Machine-learning estimates, not calculations

Calculations on migration of the sulfur interstitial in silicon carbide (F-43m, No. 216) (3C, q = +1) with estimated r²SCAN yield a migration barrier of 1.84 eV.